Estimates, from a fitted model

# ML-estimated out-of-plane lattice constant [nm]
Na3TlF6 (#139): 1.147
RbGaF4 (I41/a): 0.905
Ta2Nb2Pb5O15 (P-3m1): 0.851
defect chalcopyrite HgAl2Te4: 1.149
Lu0.29Dy0.71VO4 (#141): 0.626
Y2As (#129): 1.108
ICr2 (#194): 0.839
Tl(NiTe)2 (#139): 1.333
Li3Zn4As3H12O19 (#161): 0.931
Zr3Se (#82): 0.622
TlP4Br13 (I-4): 1.424
Pb3FeSeO7 (#139): 1.215
Nd2.4La0.6NiGaS7 (#173): 0.657
Ca7Ru4Cl2O15 (#166): 1.389
LiCuGdF6 (#150): 0.767
In1.9Ga0.1S3 (#167): 2.285
Yb2CoSn8 (#123): 0.975
Ni6Ge0.46P2.54 (#189): 0.4329
Mn2Ge2Pb (#127): 0.522
NaDyF4 (#174): 0.626
K5LaW4O16 (I41/a): 1.231
Ga3Si4Fe9 (P-62c): 0.573
HfAu1.35Al0.65 (P-62m): 0.4908
LaNiC (#129): 0.894